Rough figures, taken from calculations and perturbed at random

wurtzite AlN (space group P63mc), Si on Al's site next to Si on Al's site by approximate HSE06 hybrid DFT → Eb ((Si_Al–Si_Al)× formed from Si_Al′ + Si_Al•, > 0 is attractive) 0.87 eV
monoclinic hafnium(IV) oxide, complex of Nb replacing Hf and Al replacing Hf by approximate HSE06 hybrid DFT → Eb ((Al_Hf–Nb_Hf)• formed from Al_Hf× + Nb_Hf•, > 0 is attractive) 0.14 eV
beta-trisilicon tetranitride (space group P63/m), complex of a N-site vacancy and Ge replacing Si by approximate HSE06 hybrid DFT → Eb ((Ge_Si–V_N)′′′ formed from Ge_Si′′ + V_N′, > 0 is attractive) 1.19 eV
monoclinic gallium sesquioxide, complex of Zr replacing Ga and Ge replacing Ga by approximate HSE06 hybrid DFT → Eb (neutral defects, > 0 is attractive) -0.46 eV
germanium, complex of the H interstitial and the H interstitial by approximate HSE06 hybrid DFT → Eb (neutral defects, > 0 is attractive) 2.89 eV
A-type lanthanum sesquioxide, complex of Y replacing La and Ge replacing La by approximate HSE06 hybrid DFT → Eb (Fermi level in the middle of the gap, > 0 is attractive) -0.14 eV
h-boron nitride (space group P63/mmc), complex of C replacing N and Al replacing B by approximate HSE06 hybrid DFT → Eb ((Al_B–C_N)′ formed from Al_B× + C_N′, > 0 is attractive) -0.09 eV
gallium monoarsenide, complex of a Ga-site vacancy and Zn replacing Ga by approximate HSE06 hybrid DFT (remark: Zn_Ga–v_Ga can rearrange into a lower defect; v_Ga can rearrange into a lower defect) → Eb ((Zn_Ga–V_Ga)′′′ formed from Zn_Ga′ + V_Ga′′, > 0 is attractive) -0.5 eV